Estimated by a model fitted to DFT

compound	functional	remark	work of separation W_sep [J m-2]
NbIr(101) (P4/mmm) on top of TiO(20-1) (C2/m)	ML-estimated r2SCAN+rVV10	-	3.47
P(010) (Cmce) on top of Li2Te(110) (Fm-3m)	ML-estimated r2SCAN+rVV10	-	0.33
Nb4N5(001) (I4/m) on top of SiO2(001) (P41212)	ML-estimated r2SCAN+rVV10	this method failed a lab check: work of separation	2.58
ScPd3(111) (Pm-3m) on top of Pd3Sn(100) (Pm-3m)	ML-estimated r2SCAN+rVV10	-	3.41
Ca(100) (Fm-3m) on top of SiS2(110) (Ibam)	ML-estimated r2SCAN+rVV10	this method failed a lab check: work of separation	0.44
P41212 Ti5Si4(100) on Cmc21 Ag2GeS3(010)	ML-estimated r2SCAN+rVV10	this method failed a lab check: work of separation	2.77
NdHg(110) (Pm-3m) on top of Ga(111) (Cmce)	ML-estimated r2SCAN+rVV10	-	1.88
Ru(0001) deposited on CaTiO3(001) (orthorhombic perovskite structure)	ML-estimated r2SCAN+rVV10	this method failed a lab check: a work of adhesion's change between two substrates	1.31
Yb(111) (Fm-3m) on top of Ag2MoO4(111) (Fd-3m)	ML-estimated r2SCAN+rVV10	this method failed a lab check: work of separation	2.37
TiS3(10-1) (P21/m) on top of BiScO3(010) (Cc)	ML-estimated r2SCAN+rVV10	-	0.59
SnO2(100) (P42/mnm) on top of MgSb2O6(001) (P42/mnm)	ML-estimated r2SCAN+rVV10	-	1.34
Ru(0001) deposited on Li3PO4(010) (lithiophosphate structure)	ML-estimated r2SCAN+rVV10	this method failed a lab check: a work of adhesion's change between two substrates	0.84